Machine-learning estimates for possibly hypothetical materials:

| crystal | symmetry | functional | ωLO,max [cm^-1] |
|---|---|---|---|
| orthorhombic O1 Ra2 S1 | Pmn21 | ML-r²SCAN and r²SCAN+rVV10 | 347 |
| trigonal S4 Se2 W3 | P3m1 | ML-r²SCAN and r²SCAN+rVV10 | 441 |
| cubic Ba1 Cr2 O4 | Fd-3m | ML-r²SCAN+U and HSE06 | 661 |
| monoclinic B1 Cs1 F1 O4 P1 | Cc | ML-r²SCAN | 1302 |
| KRbAlCo2RhF12 | P1 | ML-r²SCAN+U and HSE06 | 693 |
| orthorhombic F25 In1 K1 Tl7 | Pmc21 | ML-r²SCAN | 539 |
| LiHo(CN2)2 | P21/m | ML-r²SCAN | 2321 |
| cubic Rb2Se (dirubidium selenide) | Fm-3m | ML-r²SCAN+rVV10 and r²SCAN | 138 |
| tetragonal Se1 Te3 Zn4 | P-4m2 | ML-r²SCAN+rVV10 and r²SCAN | 224 |
| orthorhombic Cr1 F11 Sn2 | Iba2 | ML-r²SCAN+U and HSE06 | 732 |
| monoclinic Bi2 Se1 Te2 | P21/m | ML-r²SCAN and r²SCAN+rVV10 | 168 |
| Rb2LiVO4 | I222 | ML-r²SCAN | 896 |
| monoclinic Ba1 Cl8 Ga2 | P2/c | ML-r²SCAN+rVV10 and r²SCAN | 407 |
| Li2La7Ge2Bi3S22 | P63 | ML-r²SCAN | 435 |
| tetragonal Gd1 Ge3 H2 K3 O10 | P4 | ML-r²SCAN and PBEsol+U | 3323 |
| trigonal Ag2 Ba1 Se2 | P-3m1 | ML-r²SCAN | 169 |
| tetragonal Cd2 Ge1 P4 Te1 | I-4 | ML-r²SCAN | 394 |
| monoclinic CoP2 (cobalt diphosphide) | P21/c | ML-r²SCAN | 489 |
| C12H8Br2MnAs4 | Pnnm | ML-r²SCAN+rVV10 and HSE06 | 2961 |
| RbMgCl3 | P63/mmc | ML-r²SCAN and r²SCAN+rVV10 | 381 |
| rhombohedral Po2 S1 Sb2 | R3m | ML-r²SCAN+rVV10 and r²SCAN | 222 |
| triclinic C4 F6 O4 Sn1 | P-1 | ML-r²SCAN+rVV10 and HSE06 | 1606 |
| monoclinic CrNbO4 (chromium orthoniobate) | C2/m | ML-r²SCAN+U and HSE06 | 980 |
| rhombohedral B1 La4 Se9 Sr1 Y1 | R-3c | ML-r²SCAN+rVV10 and r²SCAN | 495 |